# Neural-network predictions for real and hypothetical materials (not simulated directly)

Compound	Symmetry	Theory	Atomisation energy per atom [eV per atom]
LaAlB₁₁ (lanthanum aluminum boride)	No. 12	ML-r²SCAN	6.07
Ba2Sb3S6	C2/m	ML-r2SCAN+rVV10	3.92
KLiSe₂ (potassium lithium selenide)	No. 127	ML-r²SCAN	2.94
HfZr₃C₄ (hafnium zirconium carbide)	No. 65	ML-r²SCAN	7.73
Ba8Al9In3N8	P1	ML-r²SCAN	4.26
Y-In compound Y₂In₅	No. 88	ML-r²SCAN	3.38
Sc-Hf-Pt-Ir compound Sc₂HfPtIr₄	No. 139	ML-r²SCAN	7.08
La-Zr compound LaZr₁₃	No. 127	ML-r²SCAN	5.49
Tm₄Y₄Sc₇AlO₂₄	No. 1	ML-r²SCAN	7.18
La₂Mn₂I (lanthanum manganese iodide)	No. 194	ML-r2SCAN+rVV10	3.90
Tl₉P₄H₃O₁₆	No. 146	ML-r²SCAN	4.28
Hf₄ZrSe₂S₁₀	No. 152	ML-r2SCAN+rVV10	5.65
CuP₄Te₅	No. 139	ML-r2SCAN+rVV10	2.90
Sr2Rh3Zr9	Cmcm	ML-r²SCAN	5.40
C₆H₈N₂O₄	No. 14	ML-r2SCAN+rVV10	4.70
HfTaMg₂C₃O	No. 164	ML-r²SCAN	6.46
Nb3Ta2Ge3	Cmcm	ML-r²SCAN	6.35
AgVTiTeO₈	No. 13	ML-r²SCAN	4.95
BeZn₂PtS₄ (beryllium zinc platinum sulfide)	No. 187	ML-r2SCAN+rVV10	3.94
ZrTeS₄	No. 2	ML-r2SCAN+rVV10	4.32
MgCd₂Sb₂ (magnesium cadmium antimonide)	No. 164	ML-r²SCAN	2.07
Sc-Ti-Rh compound ScTiRh₆	No. 194	ML-r²SCAN	5.81
MgTiS2Cl2	P-3m1	ML-r²SCAN	4.25
Ca4Zn2Ni5Ag2Au4	P1	ML-r²SCAN	3.48